Machine-learning estimates, not calculations

According to ML-predicted r²SCAN+rVV10, Pm-3m BaMoO3(100) on P63/mmc CuScO2(11-20) (remark: this method failed a lab check: work of separation) has a work of separation of 1.53 J/m².
At the ML-predicted r²SCAN+rVV10 level, a RuB2(001)/Pt(111) junction shows a work of separation of 4.81 J/m².